{"formula": "CsSb(PO4)2", "sg": "P-3", "case": "interstitial Mg, in the growth that favours it most", "xc": "ML-r2SCAN with HSE06 band edges", "remark": "further charges may be stable", "energy of defect formation with the Fermi level at the gap centre [eV]": 1.51}
{"formula": "amorphous B34Te3Se63", "xc": "ML-r2SCAN with HSE06's shift", "remark": "a learned potential made the glass; this method failed a lab check", "predicted Tauc gap [eV]": 2.25}
{"formula": "tungsten iron boride (WFe2B2)", "sg": "Cmmm", "xc": "ML-r2SCAN", "plasma energy ħω_p [eV]": 4.84}
{"formula": "Sb4O5I2", "sg": "P21/c", "xc": "ML-HSE06", "predicted band gap [eV]": 2.79}
{"formula": "lanthanum magnesium indium selenide (La3MgInSe7)", "sg": "P63", "xc": "ML-r2SCAN", "high-frequency dielectric constant": 7.25}
{"formula": "a-Sr–Ta–Al–O (22.5 at.% Sr, 10.8 at.% Ta, 6.8 at.% Al and 59.8 at.% O)", "xc": "ML-r2SCAN", "remark": "a learned potential made the glass", "static k value": 13.1}
{"formula": "ThO2 (110) [Fm-3m]/ZnO (10-10) [P63mc] heterojunction", "xc": "ML-r2SCAN+rVV10 with HSE06 band edges", "valence band step from ZnO to ThO2 [eV]": -0.55}
{"formula": "BiYLa3BO9", "sg": "Pbam", "xc": "ML-r2SCAN", "hole eff. mass [m0]": 2.47}
{"formula": "elemental phosphorus", "sg": "Cmce", "case": "dilute Y dopant", "xc": "ML-r2SCAN+rVV10", "ΔH_sol (elemental solute reference) [eV]": -1.27}
{"formula": "rubidium strontium uranium sulfide (Rb2Sr2US6)", "sg": "C2/m", "xc": "ML-r2SCAN", "remark": "without LO-TO splitting", "maximum zone-center phonon frequency (no LO-TO splitting) [cm-1]": 322}
{"formula": "zirconium palladium telluride (ZrPdTe)", "sg": "Pnma", "case": "(101) facet", "xc": "ML-PBEsol", "work function φ [eV]": 4.07}
{"formula": "CoPt7N16", "sg": "R3m", "xc": "ML-r2SCAN", "B_0 [GPa]": 299}
{"formula": "AlF3 (10-11) [R-3c]/Mg2NF (100) [I41/amd] heterojunction", "xc": "ML-r2SCAN+rVV10 with HSE06 band edges", "valence band step from Mg2NF to AlF3 [eV]": -5.60}
{"formula": "zinc manganese tin oxide (Zn2MnSnO6)", "sg": "Imma", "xc": "ML-HSE06", "predicted band gap [eV]": 3.00}
{"formula": "In7Cd4CoGe4As16", "sg": "I-4", "case": "(105) facet", "xc": "ML-r2SCAN+rVV10", "surface energy per unit area [J m-2]": 0.78}
{"formula": "erbium indium fluoride (ErInF6)", "sg": "Fm-3m", "case": "(110) facet", "xc": "ML-r2SCAN+rVV10", "remark": "4f levels left out", "IP [eV]": 9.35}